## Sc16H32N2O9 (C2)
ML-r²SCAN+rVV10 results
shear modulus: 53 GPa

## PbCa<sub>2</sub>Ba<sub>3</sub>Cl<sub>4</sub>O<sub>4</sub> (P-1)
ML-r²SCAN+rVV10 results
shear modulus: 20.8 GPa

## Pt<sub>2</sub>Hf<sub>2</sub>Sr (P-62m)
ML-r²SCAN results
shear modulus: 32.0 GPa

## Cu<sub>2</sub>OF<sub>2</sub> (Fddd)
ML-r²SCAN results
shear modulus: 19.3 GPa

## BiY<sub>5</sub>Sb<sub>4</sub> (I4/m)
ML-r²SCAN results
shear modulus: 39.2 GPa

## BiTm<sub>2</sub>Y<sub>2</sub>Sb<sub>3</sub> (Pm)
ML-r²SCAN results
shear modulus: 39.9 GPa

## AuIr<sub>6</sub>Cu<sub>3</sub>Mn (P-4m2)
ML-r²SCAN results
shear modulus: 104 GPa

## Ti<sub>32</sub>OS<sub>31</sub> (Cm)
ML-r²SCAN results
shear modulus: 100 GPa

## Ni<sub>4</sub>CaGe<sub>2</sub> (I4/mcm)
ML-r²SCAN results
shear modulus: 50 GPa

## Th<sub>2</sub>YB<sub>6</sub>C<sub>3</sub> (P6/mmm)
ML-r²SCAN results
shear modulus: 148 GPa

## BaLaTe2 (P-3)
ML-r²SCAN+rVV10 results
shear modulus: 22.1 GPa

## Co<sub>2</sub>Te (C2/m)
ML-r²SCAN+rVV10 results
shear modulus: 26.4 GPa

## PI<sub>3</sub>Br<sub>2</sub>F<sub>6</sub> (P-1)
ML-r²SCAN+rVV10 results
shear modulus: 6.1 GPa

## Y<sub>2</sub>GdKP<sub>4</sub>O<sub>15</sub> (P2<sub>1</sub>)
ML-r²SCAN results
shear modulus: 40.0 GPa

## Co<sub>16</sub>GaVZr<sub>3</sub>La<sub>3</sub> (R3m)
ML-r²SCAN results
shear modulus: 35.2 GPa

## CuHf<sub>2</sub>BaP<sub>4</sub> (Cmcm)
ML-r²SCAN results
shear modulus: 51 GPa

## IrScCaS<sub>3</sub> (Ibam)
ML-r²SCAN+D4 results
shear modulus: 36.0 GPa

## Ca<sub>27</sub>Te<sub>17</sub>Se<sub>6</sub>S<sub>4</sub> (F-43m)
ML-r²SCAN+rVV10 results
shear modulus: 10.3 GPa

## Cu<sub>4</sub>TeS<sub>3</sub> (Pmn2<sub>1</sub>)
ML-r²SCAN+rVV10 results
shear modulus: 14.6 GPa

## AuSn<sub>2</sub>SiSe<sub>4</sub> (I-42m)
ML-r²SCAN results
shear modulus: 11.0 GPa

## Zn<sub>2</sub>Rh<sub>3</sub>Cr (P4/mmm)
ML-r²SCAN results
shear modulus: 83 GPa

## Sc4Te3S (Cmmm)
ML-r²SCAN results
shear modulus: 39.0 GPa

## Ru<sub>6</sub>CaGeSb<sub>3</sub> (P-6m2)
ML-r²SCAN results
shear modulus: 79 GPa

## NiCa<sub>3</sub>C<sub>4</sub> (C2/m)
ML-r²SCAN results
shear modulus: 32.3 GPa